orthorhombic ScZrCo intermetallic [#36] by ML-PBEsol -> G 30.1 GPa
orthorhombic Mg4OSe2S [#25] by ML-r²SCAN+rVV10 -> G 25.4 GPa